{"formula": "Re (0001)/ZrS3 monolayer contact", "xc": "ML-r²SCAN+rVV10 with HSE06 band edges", "remark": "this method failed a lab check", "Φ_Bn [eV]": 0.08}
{"formula": "trigonal Bi4La5Sb6Zn6", "sg": "P-3m1, #164", "xc": "ML-r²SCAN+rVV10", "heat of formation [eV per atom]": -0.73}
{"formula": "rhombohedral Co6Ga5Mn4", "sg": "R3m, #160", "xc": "ML-r²SCAN", "ω_p [eV]": 3.55}
{"formula": "tetragonal Ba12O19Sb4", "sg": "P4/m, #83", "xc": "ML-r²SCAN", "K_0 [GPa]": 73}
{"formula": "(010)-oriented orthorhombic Cu2MgZn3 surface", "sg": "Cmcm, #63", "xc": "ML-r²SCAN", "WF [eV]": 4.24}
{"formula": "rhombohedral MoS2 (0001)/trigonal AlPO4 (10-10)", "xc": "ML-r²SCAN+rVV10", "remark": "this method failed a lab check", "interfacial work of separation [J m-2]": 0.21}
{"formula": "hexagonal MnSb (10-10)/α-CdP2 (100) contact", "xc": "ML-r²SCAN+rVV10 with HSE06 band edges", "remark": "this method failed a lab check", "Φ_Bn [eV]": 1.14}
{"formula": "tetragonal AgHfZn2", "sg": "P4/mmm, #123", "xc": "ML-r²SCAN", "K_0 [GPa]": 118}